Estimated by a model fitted to DFT

With ML-predicted r2SCAN+rVV10, we obtain for Ni(001) on MoSi2(110) (molybdenum disilicide structure) (remark: this method has passed no lab check, and failed one on pairs that react) a separation work of 4.6 J m-2. Calculations on tetragonal Y2BiO2(001) on top of fcc Ag(111) with ML-predicted r2SCAN+rVV10 yield an ideal work of separation (W_sep) of 2.4 J m-2. With ML-predicted r2SCAN+rVV10, we obtain for hexagonal PdTe(10-11) on top of B2 TiRe(110) an ideal work of separation (W_sep) of 3.1 J m-2. Calculations on tetragonal FeNi(001) on top of cubic NaCl(110) with ML-predicted r2SCAN+rVV10 (remark: this method failed a lab check: work of separation) yield an ideal work of separation (W_sep) of 0.5 J m-2. Calculations on cubic HoTe(100) on top of β′-TaRu(101) with ML-predicted r2SCAN+rVV10 yield an ideal work of separation (W_sep) of 2.2 J m-2. Calculations on hexagonal BN(0001) on top of cubic PbSe(110) with ML-predicted r2SCAN+rVV10 yield an ideal work of separation (W_sep) of 0.3 J m-2. Calculations on I4/m Nb5Te4(100) on P213 CoSi(110) with ML-predicted r2SCAN+rVV10 yield an ideal work of separation (W_sep) of 0.9 J m-2. With ML-predicted r2SCAN+rVV10, we obtain for TiSi2(010) [Cmcm] on top of cubic Mg2Sn(111) (remark: this method failed a lab check: work of separation) an ideal work of separation (W_sep) of 1.5 J m-2. Calculations on cubic ZrC(100) on top of trigonal CaCd2P2(10-11) with ML-predicted r2SCAN+rVV10 (remark: this method failed a lab check: work of separation) yield an ideal work of separation (W_sep) of 1 J m-2. Calculations on cubic ScSe(100) on top of tetragonal YSi2(103) with ML-predicted r2SCAN+rVV10 yield an ideal work of separation (W_sep) of 1.2 J m-2. With ML-predicted r2SCAN+rVV10, we obtain for rhombohedral As(0001) on top of tetragonal VNi3(101) an ideal work of separation (W_sep) of 3.1 J m-2. With ML-predicted r2SCAN+rVV10, we obtain for trigonal Ta2C(10-10) on top of tetragonal Ti5Si4(001) an ideal work of separation (W_sep) of 5.2 J m-2. With ML-predicted r2SCAN+rVV10, we obtain for P63/mmc Ti2AlC(0001) on Fm-3m LaSb(100) an ideal work of separation (W_sep) of 2.3 J m-2. With ML-predicted r2SCAN+rVV10, we obtain for orthorhombic ZrSi(111) on top of cubic ScNiBi(110) (remark: this method failed a lab check: work of separation) an ideal work of separation (W_sep) of 2.1 J m-2. With ML-predicted r2SCAN+rVV10, we obtain for P42/mnm IrO2(101) on I4/mmm Ca4As2O(001) (remark: this method failed a lab check: work of separation) an ideal work of separation (W_sep) of 1.7 J m-2. Calculations on hexagonal Ti(10-10) on top of rhombohedral Bi2Te2S(0001) with ML-predicted r2SCAN+rVV10 (remark: this method failed a lab check: work of separation) yield an ideal work of separation (W_sep) of 2.5 J m-2. Calculations on tetragonal Pd4S(001) on top of tetragonal MoSi2(001) with ML-predicted r2SCAN+rVV10 yield an ideal work of separation (W_sep) of 4.5 J m-2. With ML-predicted r2SCAN+rVV10, we obtain for orthorhombic BiInO3(100) on top of post-perovskite CaPtO3(010) an ideal work of separation (W_sep) of 1.5 J m-2. With ML-predicted r2SCAN+rVV10, we obtain for cubic TmAu(111) on top of hexagonal WC(10-11) an ideal work of separation (W_sep) of 3.2 J m-2. Calculations on trigonal AgScSe2(10-14) on top of tetragonal CuBSe2(110) with ML-predicted r2SCAN+rVV10 yield an ideal work of separation (W_sep) of 0.6 J m-2. With ML-predicted r2SCAN+rVV10, we obtain for orthorhombic Cu3Sn(100) on top of delafossite PtCoO2(0001) an ideal work of separation (W_sep) of 5 J m-2. Calculations on cubic NiAl(110) on top of orthorhombic CsO(011) with ML-predicted r2SCAN+rVV10 (remark: this method failed a lab check: work of separation) yield an ideal work of separation (W_sep) of 0.5 J m-2. With ML-predicted r2SCAN+rVV10, we obtain for trigonal BaSb2O6(10-11) on top of cubic InSb(110) an ideal work of separation (W_sep) of 0.6 J m-2. Calculations on rhombohedral TlBiS2(10-14) on top of cubic PbS(100) with ML-predicted r2SCAN+rVV10 yield an ideal work of separation (W_sep) of 0.9 J m-2.